Estimates from a network trained on simulations for real and hypothetical materials:

Crystal & Symmetry & Functional & Result \\
\hline
thorium vanadium nitride ThVN$_3$ & Cmcm & ML-r²SCAN & electron DOS effective mass 1.57 m₀ \\
Na2CrBr4 & C2/m & ML-r2SCAN+U+rVV10 & hydrostatic pressure coefficient of the energy gap -71 meV/GPa \\